Machine-learning estimates, not calculations

| formula | case | method | remark | E_c − ε(−/3−) [eV] |
|---|---|---|---|---|
| wurtzite BeO | fluorine–iron complex (F_O–Fe_Be) | surrogate HSE06 | shallow levels aren't counted | 0.81 |